## CuBeGaSe3 [No. 8]
ML-r2SCAN+rVV10 results
hole effective mass m_h*: 0.6 m_0

## C4H12N4O7Zn [P-1]
ML-r2SCAN+rVV10 results
hole effective mass m_h*: 11 m_0

## Li2PdO2 [No. 71]
ML-r²SCAN results
hole effective mass m_h*: 2.4 m_0

## CuZnAl2GeTe3 [No. 7]
an ML model of a calculation of effective masses (r2SCAN on HSE06's structure, without spin-orbit coupling) results
average hole effective mass: 0.6 m_0

## Ba2CuGe2O7 [No. 15]
ML-r²SCAN results
hole effective mass m_h*: 14 m_0

## Ba2ThGeO6 [No. 194]
ML-r²SCAN results
hole effective mass m_h*: 1.9 m_0

## K2Sc2CeS6 [No. 12]
ML-r2SCAN+rVV10 results
hole effective mass m_h*: 1.4 m_0

## BeCl2 [No. 122]
ML-r2SCAN+rVV10 results
hole effective mass m_h*: 3.1 m_0

## C18H16S2 [P-1]
ML-r2SCAN+rVV10 results
hole effective mass m_h*: 5 m_0

## Cs2TcIBr5 [No. 107]
ML-r2SCAN+rVV10 results
hole effective mass m_h*: 1.8 m_0

## Cs2CaBi2PbBr12 [No. 2]
ML-r2SCAN+rVV10 results
hole effective mass m_h*: 3 m_0

## Li4LaSm3S8 [No. 14]
ML-r²SCAN results
hole effective mass m_h*: 1.0 m_0

## KSr4AcSeS5 [P2/m]
ML-r2SCAN+rVV10 results
hole effective mass m_h*: 1.1 m_0

## BaZn3(P2O7)2 [No. 14]
ML-r²SCAN results
hole effective mass m_h*: 9 m_0

## C9H11BrN6O2 [No. 4]
ML-r2SCAN+rVV10 results
hole effective mass m_h*: 8 m_0

## C5H6P3I [No. 2]
ML-r2SCAN+rVV10 results
hole effective mass m_h*: 4 m_0

## BaMoF6 [No. 132]
ML-r²SCAN results
hole effective mass m_h*: 21 m_0

## Ba3O2S [P-3m1]
ML-r²SCAN results
hole effective mass m_h*: 1.3 m_0

## CsNd(SeO4)2 [P2221]
ML-r²SCAN results
hole effective mass m_h*: 12 m_0

## Rb4HgCl6 [Fdd2]
ML-r2SCAN+rVV10 results
hole effective mass m_h*: 11 m_0

## Br [No. 64]
an ML model of a calculation of effective masses (r2SCAN on HSE06's structure, without spin-orbit coupling) results
average hole effective mass: 1.6 m_0

## Na3Sr2VS6 [No. 70]
ML-r²SCAN results
hole effective mass m_h*: 1.8 m_0

## ZrTiWO7 [No. 14]
ML-r2SCAN+rVV10 results
hole effective mass m_h*: 5 m_0

## CaSb2O(P4O13)(P2O7) [C2/m]
ML-r²SCAN results
hole effective mass m_h*: 7 m_0

## Ge9H19AlN4O5 [No. 9]
ML-r2SCAN+rVV10 results
hole effective mass m_h*: 6 m_0

## LiFe(O2)2 [No. 86]
ML-r2SCAN+U results
hole effective mass m_h*: 11 m_0

## BaPdInO4 [No. 15]
ML-r²SCAN results
hole effective mass m_h*: 5 m_0

## C11H9N3O2Se [No. 4]
ML-r2SCAN+rVV10 results
hole effective mass m_h*: 6 m_0

## Ca5Ga2As6 [No. 55]
ML-HSE06 with spin-orbit coupling where it matters, averaged at 300 K, over all directions results
avg. m_h* at the HSE06 level: 0.4 m_0

## KBiMgTe3 [R3]
ML-r2SCAN+rVV10 results
hole effective mass m_h*: 1.4 m_0

## La2ZnRuO6 [No. 2]
ML-r2SCAN+U results
hole effective mass m_h*: 5 m_0

## LiTa3Ir4As4 [No. 121]
ML-r²SCAN results
hole effective mass m_h*: 0.8 m_0